MoSe2 monolayer in contact with Ag(111) by ML-r2SCAN+rVV10 with HSE06 band edges (remark: this method failed a lab check) -> Schottky barrier Φ_n 0.5 eV
amorphous SiO2/HfO2 gate stack with 75% Mo–25% Ba oxide dipole layer by ML-r2SCAN (remark: a learned potential made the glass; this method failed a lab check; the HfO2 is largely crystalline) -> Vth change -0.67 V
La0.5Bi0.5InO3/KNb0.75Sb0.25O3 on K0.5Ag0.5TaO3(001) by an ML model of a dielectric-dependent hybrid+SOC (remark: this method failed a lab check) -> conduction band offset E_c(second layer) − E_c(first layer) -1.8 eV
Li3NaO2 in P4/nmm, (001) surface plane by ML-r2SCAN+U -> IP 3.0 eV
amorphous SiO2/HfO2 gate stack with 50% In–50% Nd oxide dipole layer by ML-r2SCAN (remark: a learned potential made the glass; this method failed a lab check; the HfO2 is largely crystalline) -> Vth change -0.38 V
Al-Si-B-P-O glass (cation ratio Al:Si:B:P = 36:34:16:14) by ML-r2SCAN (remark: a learned potential made the glass) -> static dielectric constant 4.6
GaLi3In in P63/mmc by ML-r2SCAN -> bare plasma frequency ω_pl 4.8 eV
La21Si18.6O44.1N16.3 glass by an ML model of a learned potential -> volumetric mass density 4.9 g/cm3
K2SrHgAs2 in Pmc21, (010) surface by ML-r2SCAN -> IP 2.1 eV
La5Si4 in P21/c, (100) surface plane by ML-RPBE -> RPBE-calculated nitrogen adsorption energy ΔE_N* -1.5 eV
VNbB in Pnma by ML-r2SCAN -> shear modulus 158 GPa
In0.0625Ga0.9375As0.5625Sb0.4375/Hg0.5625Zn0.4375S0.375Te0.625 interface (substrate: GaSb(110)) by ML-HSE06+SOC (remark: this method failed a lab check) -> valence band offset E_v(first layer) − E_v(second layer) 0.5 eV
NiTe2(0001)/CaMg2Sb2(0001) contact by ML-r2SCAN+rVV10 with HSE06 band edges (remark: this method failed a lab check) -> Schottky barrier Φ_n 1.2 eV
Sb5Te14Os3Pd6Rh2 in Ama2 by ML-r2SCAN+rVV10 -> estimated E_g 0.0 eV
AuMnHf2 in P4/mmm by ML-r2SCAN -> estimated E_g 0.0 eV
NbHgCu2Te4 in R3 by ML-HSE06+D3 -> estimated E_g 0.1 eV